Wherever a method is named below, the value is a machine-learned estimate of what it would give, not a calculation or measurement. Some random noise has been added.

Note on a pair of adjacent defects in Ge (Fd-3m) comprising the Ge monovacancy and Hf substituting for Ge (remark: all defects neutral): binding energy with ML-predicted HSE06 is about 2.14 eV.
ML-predicted r2SCAN+rVV10 predicts the relaxed interfacial work of separation for a layer of Cu(001) on a substrate of V2O5(001) (shcherbinaite structure) with 4.9 atoms/nm² of B sandwiched between them (remark: this method failed a lab check: a work of adhesion's change between two substrates) to be 1.53 J/m2.
The entry for Te at a site normally held by Si at the SiGe(001) face beneath a layer of Rh (remark: an idealized interface) records the ML-predicted r2SCAN interface segregation energy (lowest-energy interface site minus semiconductor bulk site) as about -2.2 eV.
The work of separation (relaxed, with the impurity staying on whichever surface gives the lower energy) obtained with ML-predicted r2SCAN+rVV10 for an interface holding 11.6 H atoms per square nanometre between Pt(111) and pseudobrookite-type Ta3N5(110) (remark: this method failed its lab check) is 0.9 J/m².
For an interstitial Cu atom attached to the P4V complex in silicon, we find the ML-predicted HSE06 incremental binding energy (separate cluster and interstitial minus the combined complex, all neutral) to be about 3.5 eV.
For the cluster binding energy (isolated neutral vacancy and dopants minus the neutral cluster) for a vacant site bordered by two Sb and two In in substitutional positions in germanium, the ML-predicted HSE06 value is 4.7 eV.
Within the ML-predicted r2SCAN+rVV10 approximation, the work of separation for the Ag(001)/corundum-type Al2O3(0001) interface after the addition of 1.0e15 atoms/cm² of P (remark: this method failed a lab check: a work of adhesion's change between two substrates) takes the value 0.7 J/m².
Density functional theory with ML-predicted HSE06 puts the neutral complex binding energy for the Hf vacancy with Cu at an interstitial site as its nearest neighbour in polar orthorhombic HfO2 at 7.6 eV.
In this work, the neutral-pair binding energy (positive when the pair is more stable than its separate neutral parts) for one vanadium atom in place of a host Si atom adjacent to one Sr atom in place of a host Si atom in SiGe, ordered as zinc blende (the real alloy is random) at the ML-predicted HSE06 level is 1.4 eV.
Within ML-predicted HSE06, the binding energy (separated minus paired, all defects neutral) for a defect pair in wurtzite GaN with Hf at an interstitial site next to a single Fe interstitial comes to 1.3 eV.
ML-predicted HSE06 | Ge containing one Zr atom in an interstitial position attached to a vacancy decorated with two Be on adjacent substitutional sites | trap binding energy (last interstitial only, all species neutral, positive if trapped) | about 2.98 eV
According to ML-predicted HSE06, the total vacancy-dopant binding energy for the P3TeV complex in Ge (Fd-3m) (remark: all defects neutral) equals 7.1 eV.
